{"formula": "tetragonal MnCrSi2", "sg": "P4/mmm", "xc": "ML-DFT-r2SCAN", "worst-axis ρ0λ [×10⁻¹⁶ Ω m²]": 21.1}
{"formula": "PaRhGa5", "sg": "P4/mmm", "xc": "ML-DFT-r2SCAN", "worst-axis ρ0λ [×10⁻¹⁶ Ω m²]": 28.3}
{"formula": "hexagonal Sc3PdGa5", "sg": "P-62m", "xc": "ML-DFT-r2SCAN", "worst-axis ρ0λ [×10⁻¹⁶ Ω m²]": 36.7}
{"formula": "tetragonal V5CrAl2", "sg": "I4/mmm", "xc": "ML-DFT-r2SCAN", "worst-axis ρ0λ [×10⁻¹⁶ Ω m²]": 38.9}